These calculated values have been blurred a little, so none is exact

crystal	symmetry	system	functional	remark	result
monoclinic Ga2O3	-	Cl_O-In_Ga complex	approximate HSE06	-	fixed-charge binding energy (q = +1) -0.21 eV
monoclinic HfO2	P21/c	Sr atom occupying a Hf site paired with a Zr_Hf substitution	approximate HSE06	the host may rearrange around Sr_Hf(0)	binding energy (positive if they attract) (between neutral defects) 0.18 eV